# Output of a DFT surrogate for possibly hypothetical materials

ML-r²SCAN+rVV10 with HSE06 band edges run on P63/mmc Ru(10-10) on Fm-3m MgS(100) (remark: this method failed a lab check) finished: Schottky barrier to the conduction band = 0.99 eV
ML-hybrid DFT (HSE06) run on BaTm₂S₄ in Pnma finished: ion-clamped dielectric constant = 5.30
ML-DFT (r2SCAN) run on crystalline AlW–a-ZrO₂ interface, with 4.5 O/nm² at the interface (remark: a learned potential made the glass; this method failed a lab check) finished: Φm,eff = 3.83 eV
ML-r²SCAN+rVV10 run on amorphous In₂O₃–Al₂O₃–ZrO₂ (67 mol% In₂O₃, 11.6 mol% Al₂O₃, 21.4 mol% ZrO₂) (remark: a learned potential made the glass) finished: per-atom formation energy = -2.21 eV/atom
ML-r²SCAN+rVV10 run on NbTcTe₄ (2L) (remark: this method failed a lab check) finished: work of separation W_sep = 0.348 J/m^2
ML-DFT (r2SCAN) run on TiB on 6H-SiC(0001) finished: interface energy = 1.65 J/m^2
ML-r²SCAN and r²SCAN+rVV10 run on Ag2PSe in P-1 finished: ion-clamped dielectric constant = 10.9
ML-DFT (r2SCAN) run on Zr₄Sc₄AlAs₄N in I4/mmm finished: intrinsic resistivity at 300 K = 59 uOhm cm